Surrogate-model predictions

We ran ML-estimated r2SCAN+rVV10 on BaPbO3(121) on an AlSb(110) substrate and found that its work of separation W_sep is 2.74 J/m2.

We ran ML-estimated r2SCAN+rVV10 on LuS(100) on a Nb2AlC(0001) substrate and found that its work of separation W_sep is 2.59 J/m2.

We ran ML-estimated r2SCAN+rVV10 on Pnma TiSi(001) on P63mc ZnO(10-10) (remark: this method failed a lab check: work of separation) and found that its work of separation W_sep is 1.77 J/m2.

When the Pd(001)–Ti-terminated Mn5Si3-type Ti5Si3(10−11) interface is calculated with ML-estimated r2SCAN+rVV10 (remark: this method has passed no lab check, and failed one on pairs that react), the work of separation W_sep is 4.96 J/m2.

We ran ML-estimated r2SCAN+rVV10 on ThRh3(100) on a W2B(211) substrate and found that its work of separation W_sep is 5.37 J/m2.

When LaOF(001) on a SmSF(001) substrate is calculated with ML-estimated r2SCAN+rVV10, the work of separation W_sep is 1.49 J/m2.

When TiW(111) [bcc (111)] on a ZnTe(111)A substrate is calculated with ML-estimated r2SCAN+rVV10 (remark: this method failed a lab check: work of separation), the work of separation W_sep is 2.74 J/m2.

When MgIn2S4(100) on a Rb2Se3(010) substrate is calculated with ML-estimated r2SCAN+rVV10, the work of separation W_sep is 0.57 J/m2.

We ran ML-estimated r2SCAN+rVV10 on Au(001) on Y2Si2O7(111) (thortveitite structure) (remark: this method failed a lab check: a work of adhesion's change between two substrates) and found that its work of separation W_sep is 0.68 J/m2.

When Cs(110) on an AgAlS2(101) substrate is calculated with ML-estimated r2SCAN+rVV10 (remark: this method failed a lab check: work of separation), the work of separation W_sep is 0.91 J/m2.

We ran ML-estimated r2SCAN+rVV10 on NiAl(110) on Ti2N(101) (anti-rutile structure) (remark: this method has passed no lab check, and failed one on pairs that react) and found that its work of separation W_sep is 2.76 J/m2.

We ran ML-estimated r2SCAN+rVV10 on hexagonal MoS2(0001) on a KO(110) substrate and found that its work of separation W_sep is 0.43 J/m2.

We ran ML-estimated r2SCAN+rVV10 on Zn(0001) on SrMoO4(112) (scheelite structure) (remark: this method failed a lab check: a work of adhesion's change between two substrates) and found that its work of separation W_sep is 0.43 J/m2.

We ran ML-estimated r2SCAN+rVV10 on Pb(111) on an YbSi2(11-21) substrate and found that its work of separation W_sep is 1.15 J/m2.

We ran ML-estimated r2SCAN+rVV10 on Ag2O(100) on a CsBr(110) substrate and found that its work of separation W_sep is 0.75 J/m2.

We ran ML-estimated r2SCAN+rVV10 on ScAl3C3(0001) on a hexagonal GaN(0001)A substrate and found that its work of separation W_sep is 3.71 J/m2.

We ran ML-estimated r2SCAN+rVV10 on CdGeAs2(101) on an InP(110) substrate and found that its work of separation W_sep is 0.78 J/m2.

When LaPb3(111) on a Rb2PtS2(011) substrate is calculated with ML-estimated r2SCAN+rVV10 (remark: this method failed a lab check: work of separation), the work of separation W_sep is 0.54 J/m2.

When CuAu3(100) on a Cr2AlC(0001) substrate is calculated with ML-estimated r2SCAN+rVV10, the work of separation W_sep is 3.86 J/m2.

We ran ML-estimated r2SCAN+rVV10 on the Ni(111)–Nb-terminated 211 MAX-type Nb2AlC(0001) interface (remark: this method has passed no lab check, and failed one on pairs that react) and found that its work of separation W_sep is 5.39 J/m2.

We ran ML-estimated r2SCAN+rVV10 on I4/m Ti5Te4(110) on P-3m1 PtS2(0001) (remark: this method failed a lab check: work of separation) and found that its work of separation W_sep is 0.53 J/m2.

When I4/m Nb5Te4(110) on P4/mmm BaNb4O6(100) is calculated with ML-estimated r2SCAN+rVV10, the work of separation W_sep is 1.27 J/m2.

When Fm-3m LaS(100) on R-3m B13C2(0001) is calculated with ML-estimated r2SCAN+rVV10, the work of separation W_sep is 2.26 J/m2.

When LaMg3(100) on a Pd2Si(10-10) substrate is calculated with ML-estimated r2SCAN+rVV10, the work of separation W_sep is 2.96 J/m2.

We ran ML-estimated r2SCAN+rVV10 on the Al(001)–sinoite-type Si2N2O(010) interface (remark: this method failed its lab check) and found that its work of separation W_sep is 1.76 J/m2.

We ran ML-estimated r2SCAN+rVV10 on the Ir(001)–ζ-Fe2N-type V2C(111) interface (remark: this method has passed no lab check, and failed one on pairs that react) and found that its work of separation W_sep is 5.18 J/m2.

When Sr3GeO(100) on a Ba3MgNb2O9(11-20) substrate is calculated with ML-estimated r2SCAN+rVV10, the work of separation W_sep is 0.96 J/m2.

When TiN(100) on a TaS3(10-1) substrate is calculated with ML-estimated r2SCAN+rVV10, the work of separation W_sep is 0.77 J/m2.

When TbZn(111) on a LaCu2(0001) substrate is calculated with ML-estimated r2SCAN+rVV10, the work of separation W_sep is 2.66 J/m2.

When Nb3S4(10-10) on a TiH2(101) substrate is calculated with ML-estimated r2SCAN+rVV10, the work of separation W_sep is 1.42 J/m2.

We ran ML-estimated r2SCAN+rVV10 on Ba3P4(100) on a NaMgAs(101) substrate and found that its work of separation W_sep is 0.52 J/m2.

When Fm-3m LaSb(100) on Cmcm CaPtO3(001) is calculated with ML-estimated r2SCAN+rVV10 (remark: this method failed a lab check: work of separation), the work of separation W_sep is 1.87 J/m2.